- P63mc GaN(11-20) on I4/mmm Sr2TiO4(001): ML-r²SCAN+rVV10 with HSE06 band edges valence offset (film less substrate) 1.98 eV